Estimated by a model fitted to DFT

ML-r2SCAN+rVV10 predicts that rhombohedral Bi2GeTe4(0001) with a cubic YB12(100) overlayer (remark: this method failed a lab check: work of separation) has a work of separation of 0.59 J m⁻².
ML-r2SCAN+rVV10 gives tetragonal CoPt(100) with a tetragonal MoSi2(101) overlayer a work of separation of 4.31 J m⁻².
ML-r2SCAN+rVV10 predicts that rhombohedral KDyS2(10-14) with a tetragonal Ba2CaWO6(001) overlayer has a work of separation of 1.2 J m⁻².
ML-r2SCAN+rVV10 predicts that Al3Sc(111) deposited on TaN-terminated TaN(11−21) (ε-TaN structure) (remark: this method has passed no lab check, and failed one on pairs that react) has a work of separation of 2.4 J m⁻².
ML-r2SCAN+rVV10 predicts that cubic HfB12(110) with a WC-type ZrTe(10-10) overlayer has a work of separation of 1.37 J m⁻².
ML-r2SCAN+rVV10 gives antiperovskite Ti3InN(100) with a cubic ScAl3(100) overlayer a work of separation of 3.74 J m⁻².
ML-r2SCAN+rVV10 gives cubic CdSe(110) with a bcc Na(110) overlayer (remark: this method failed a lab check: work of separation) a work of separation of 0.84 J m⁻².
ML-r2SCAN+rVV10 gives hexagonal Ru7B3(0001) with a D022 NbGa3(001) overlayer a work of separation of 4.38 J m⁻².
ML-r2SCAN+rVV10 predicts that cubic C(100) with a bcc K(100) overlayer (remark: this method failed a lab check: work of separation) has a work of separation of 2.49 J m⁻².
ML-r2SCAN+rVV10 predicts that orthorhombic BaAg2(011) with an orthorhombic Mo2C(010) overlayer has a work of separation of 1.95 J m⁻².
ML-r2SCAN+rVV10 gives cubic TaN(100) with a D03 Fe3Si(100) overlayer a work of separation of 3.27 J m⁻².
ML-r2SCAN+rVV10 gives cubic K2SiF6(111) with a cubic CoSi2(111) overlayer (remark: this method failed a lab check: work of separation) a work of separation of 0.35 J m⁻².
ML-r2SCAN+rVV10 gives cubic CsF(100) with a cubic SrF2(110) overlayer a work of separation of 0.4 J m⁻².
ML-r2SCAN+rVV10 predicts that bcc Li(110) with a B2 ErMg(111) overlayer has a work of separation of 1.54 J m⁻².
ML-r2SCAN+rVV10 gives Pm-3m LaZn(110) on Cmc21 Ge2ON2(110) (remark: this method failed a lab check: work of separation) a work of separation of 3.28 J m⁻².
ML-r2SCAN+rVV10 predicts that orthorhombic KAuO2(001) with a hexagonal Ru(0001) overlayer (remark: this method failed a lab check: work of separation) has a work of separation of 0.46 J m⁻².